Within ML-r2SCAN+rVV10, CsNaZn2Sb2 (space group P-3m1) is found to have a vib. free energy (600 K) of -226 meV atom⁻¹.
Bi4GeO14Si5 (space group I-43d) was studied in ML-r²SCAN, where its vib. free energy (600 K) equals -46 meV atom⁻¹.
AlB2Fe2 MAB phase was studied in ML-r²SCAN, where its vib. free energy (600 K) equals -12 meV atom⁻¹.
Within ML-r²SCAN, Na5NbO10V2 (space group P2) is found to have a vib. free energy (600 K) of -60 meV atom⁻¹.
MgGaAlTe3O (space group P1) was studied in ML-r2SCAN+rVV10, where its vib. free energy (600 K) equals -151 meV atom⁻¹.
Within ML-r2SCAN+U, F6Fe2MgV (space group Fm-3m) is found to have a vib. free energy (600 K) of -88 meV atom⁻¹.
Within ML-r²SCAN, AgCuPrPt2 (space group Pm) is found to have a vib. free energy (600 K) of -220 meV atom⁻¹.
BaCaCdF8Ra (space group P-1) was studied in ML-r²SCAN, where its vib. free energy (600 K) equals -135 meV atom⁻¹.
Within ML-r2SCAN+rVV10, Al2PSb (space group P-4m2) is found to have a vib. free energy (600 K) of -104 meV atom⁻¹.
Within ML-r2SCAN+rVV10, Th3Mn2PdSe8 (space group Cmcm) is found to have a vib. free energy (600 K) of -200 meV atom⁻¹.
Within ML-r2SCAN+U, Li2FeGaO4 (space group P-3m1) is found to have a vib. free energy (600 K) of -27 meV atom⁻¹.
Within ML-r²SCAN, BaLa2O5Pd (space group P4/mbm) is found to have a vib. free energy (600 K) of -108 meV atom⁻¹.